{"compound": "La3Y5Te12", "space_group": "R3m", "method": "ML-optB86b-vdW", "net magnetic moment μ [μB/atom]": 0.00}